Learned estimates of DFT results (not simulated directly):

Calculations on SnGe<sub>3</sub>Se<sub>4</sub> (space group R3m) with ML-QSGW yield a predicted band gap of 0.80 eV. With ML-r2SCAN+rVV10 with HSE06 band edges, we obtain for monolayer PdSe2 on PdBi2 (remark: this method failed a lab check) an electron barrier of 0.62 eV. Calculations on La0.5Bi0.5Al0.75In0.25O3/NaNbO3 on SrTiO3(001) with an ML model of a dielectric-dependent hybrid + spin-orbit coupling (remark: this method failed a lab check) yield an electron barrier from the first layer into the second of -1.18 eV. With ML-r²SCAN, we obtain for amorphous Fe<sub>0.62</sub>B<sub>0.26</sub>Cr<sub>0.12</sub> (remark: a learned potential made the glass; the modulus is about 15% above a fully relaxed glass's) a Young's modulus of 186 GPa. Calculations on a native Ba interstitial (Ba<sub>i</sub>) in BaBiIO<sub>6</sub> (space group P312) with ML-HSE (remark: further charges may be stable) yield a transition level above valence band (+1/0) of 2.60 eV. Calculations on rhombohedral CuAlO<sub>2</sub>(01-12) deposited on InGaAs<sub>2</sub>(100) [zincblende (110)] with ML-r2SCAN+rVV10 with HSE06 band edges yield a valence offset (film less substrate) of -1.12 eV. With ML-HSE06 + spin-orbit coupling, we obtain for the junction between Al<sub>0.5</sub>Ga<sub>0.5</sub>As<sub>0.6875</sub>Sb<sub>0.3125</sub> and In<sub>0.1875</sub>Al<sub>0.3125</sub>Ga<sub>0.5</sub>As grown on InAs(001) (remark: this method failed a lab check) a hole barrier from the first layer into the second of 0.11 eV. With ML-HSE06 + spin-orbit coupling, we obtain for the junction between AlAs<sub>0.625</sub>P<sub>0.375</sub> and GaP<sub>0.5</sub>Sb<sub>0.5</sub> grown on GaAs(110) (remark: this method failed a lab check) a hole barrier from the first layer into the second of -1.15 eV. Calculations on a Co substitutional on Bi (CoBi) in Bi<sub>3</sub>ScO<sub>6</sub> (space group R-3) with an ML model of the study of a defect (r2SCAN, against HSE06's band edges) (remark: further charges may be stable) yield a defect's formation energy in mid-gap, under the growth that favours it of 1.00 eV. Calculations on the BeO(0001)A/InP(100) interface, lattice match 2 with ML-r2SCAN+rVV10 (remark: this method failed a lab check) yield a work of separation of 1.48 J/m². With ML-r²SCAN, we obtain for Al<sub>2</sub>Co<sub>5</sub> (space group P-62m) a shear modulus of 68 GPa. With ML-r2SCAN+D4, we obtain for HgSCl (space group Pmmn) a shear modulus of 9.1 GPa. With ML-HSE, we obtain for InTaO<sub>3</sub> (space group R-3) a predicted band gap of 1.85 eV. Calculations on Pt<sub>5</sub>GaGe<sub>2</sub> (space group I4/mmm) with ML-r2SCAN, quasi-harmonic to first order yield a mean linear thermal expansion at 300 K by r2SCAN of 12.2 10⁻⁶/K. With ML-r2SCAN+U and HSE06, we obtain for Nd2W2O7 (space group Pm) an electronic permittivity of 5.91. With ML-HSE, we obtain for K<sub>3</sub>InSe<sub>4</sub> (space group P3m1) a predicted band gap of 1.73 eV. Calculations on YAg<sub>2</sub>Ga (space group P6<sub>3</sub>/mmc) with ML-r²SCAN yield a predicted band gap of 0.00 eV. Calculations on Cmcm NaAlF4(010) on P21/m ZrS3(001) with ML-r2SCAN+rVV10 (remark: this method failed a lab check) yield a work of separation of 0.27 J/m². With ML-r2SCAN with hybrid band edges, we obtain for a-LaO<sub>1.09</sub>N<sub>0.27</sub>/Ga<sub>2</sub>AsP (remark: a learned potential made the glass; this method failed a lab check) an electron barrier of 0.77 eV. Calculations on GdZr<sub>2</sub>ScNb<sub>6</sub>WO<sub>18</sub> (space group P2/c) with ML-r²SCAN (remark: without LO-TO splitting) yield a top optical phonon of 760 cm-1. Calculations on LaTeP<sub>4</sub> (space group P3m1) with ML-r²SCAN yield a bulk modulus of 30.5 GPa. Calculations on the (110) face of CuFe<sub>14</sub>Zn (space group Cmmm) with ML-r²SCAN yield a surface energy of 2.32 J/m2. With ML-r²SCAN, we obtain for YGa<sub>5</sub>N<sub>6</sub> (space group C2/m) (T/K = 300) an isotopically pure lattice thermal conductivity of 6.1 W/(m K). Calculations on MgCoRuSi (space group F-43m) with ML-r²SCAN yield a phonon-limited resistivity at 300 K of 5.8 μΩ cm.